Estimates, from a fitted model

Columns: ML-estimated band gap [eV]; ML-estimated energy of formation [eV/atom]; ML-estimated highest optical mode frequency [cm⁻¹]; ML-estimated Debye temperature [K]
CaAg0.4Na0.6As [P-62m] 1.2 -1.0 239 280
Cs2GdI6Li 3.5 -1.7 179 120
Ag2MnSe4Sn 1.3 -0.42 246 170
Sn0.94B0.06O2 3.9 -2.0 880 540
Sc0.92Tb0.08PdSb [F-43m] 0.23 -1.1 228 310
AgEr2S7Se 2.0 -1.1 413 250
In2.88Ga0.12AlAs4 1.0 -0.37 350 270
Rh2Se3 0.53 -0.46 276 300
KNiF2.4Br0.6 4.2 -2.3 462 340
Cl2Cr3KO4 2.5 -2.1 704 350
O9SrTa2Te 3.8 -2.6 933 400
Al0.92Y0.08PO4 8.1 -3.0 1205 510
BBrMg4N5Nb 3.2 -1.2 1482 450
CaGe2S8Sr3 3.0 -1.6 432 270
BeCl1.88I0.12 7.1 -1.6 689 210
Y3.85Nd0.15TiSe4O4 0.29 -2.9 585 310
Cs1.4Rb0.6MgGe3S8 [P212121] 3.1 -1.0 484 210
BiSSbSe2 0.71 -0.29 252 180
EuFeO8V2 2.3 -2.6 932 400
PbTe0.55Se0.35S0.04O0.06 0.35 -0.43 88.5 160
Al6H6Nd2O15 6.3 -2.8 2226 610
Hg0.69Zn0.31Se 0.50 -0.40 215 170
O6SmSr2Ta 4.4 -3.4 780 410
K2NaSbCl6 3.2 -1.7 280 200
CrNb4O8 0.18 -2.6 743 520
Gd0.8Ho0.2BiS3 1.1 -1.3 310 230
CsCuBr2.5I0.5 1.5 -1.1 216 120
AuMg5Te8 0.76 -0.68 267 190
Cs2Hf3MgSe8 1.7 -1.6 283 170
tantalum(V) iodide 1.3 -0.47 214 99
ORuS 1.5 -1.0 595 540
Hf0.01Zr0.99Se2 1.1 -1.5 251 220